Mo(110)/1L HfS2 junction
functional: ML-r²SCAN+rVV10 with HSE06 band edges
remark: this method failed a lab check
φ_Bn: 0.41 eV

Y(0001)/1L SnSe junction
functional: ML-r²SCAN+rVV10 with HSE06 band edges
remark: this method failed a lab check
φ_Bn: 0.71 eV

monolayer phosphorene on CoSi2(111)
functional: ML-r²SCAN+rVV10 with HSE06 band edges
remark: this method failed a lab check
φ_Bn: 0.56 eV

graphite/1L ZrS3 junction
functional: ML-r²SCAN+rVV10 with HSE06 band edges
remark: this method failed a lab check
φ_Bn: 0.16 eV

Mo(110)/1L TiS3 junction
functional: ML-r²SCAN+rVV10 with HSE06 band edges
remark: this method failed a lab check
φ_Bn: -0.07 eV

Ta2Se/1L phosphorene junction
functional: ML-r²SCAN+rVV10 with HSE06 band edges
remark: this method failed a lab check
φ_Bn: 0.31 eV

Pb(100)/1L PbI2 junction
functional: ML-r²SCAN+rVV10 with HSE06 band edges
remark: this method failed a lab check
φ_Bn: -0.24 eV

monolayer α-In2Se3 (tetrahedral In down) on Re(0001)
functional: ML-r²SCAN+rVV10 with HSE06 band edges
remark: this method failed a lab check
φ_Bn: 0.14 eV

monolayer PtTe2 on NbS2
functional: ML-r²SCAN+rVV10 with HSE06 band edges
remark: this method failed a lab check
φ_Bn: 1.03 eV

monolayer WSi2N4 on VSe2
functional: ML-r²SCAN+rVV10 with HSE06 band edges
remark: this method failed a lab check
φ_Bn: 2.17 eV

monolayer PtS2 on TaN(100)
functional: ML-r²SCAN+rVV10 with HSE06 band edges
remark: this method failed a lab check
φ_Bn: 1.13 eV

Bi(0001)/1L TiS3 junction
functional: ML-r²SCAN+rVV10 with HSE06 band edges
remark: this method failed a lab check
φ_Bn: 0.24 eV

monolayer GaSe on Bi(0001)
functional: ML-r²SCAN+rVV10 with HSE06 band edges
remark: this method failed a lab check
φ_Bn: 0.64 eV

Cd(0001)/1L α-In2Se3 (octahedral In down) junction
functional: ML-r²SCAN+rVV10 with HSE06 band edges
remark: this method failed a lab check
φ_Bn: -0.57 eV

Co(10-10)/1L GaTe junction
functional: ML-r²SCAN+rVV10 with HSE06 band edges
remark: this method failed a lab check
φ_Bn: 0.61 eV

NiTe2/1L HfSe2 junction
functional: ML-r²SCAN+rVV10 with HSE06 band edges
remark: this method failed a lab check
φ_Bn: 0.25 eV